Machine-learning estimates for materials that may not exist (not calculations).

ML-DD-r2SCANH with spin-orbit coupling run on HfSnO4 in P2/c finished: predicted energy band gap = 6.30 eV
ML-r²SCAN run on CaB2C6 in Cmcm, at 300 K finished: isotopically pure lattice thermal conductivity = 59 W/m-K